Al4Ta2Ca (I4/mmm) by ML-r2SCAN → predicted electronic band gap 0.00 eV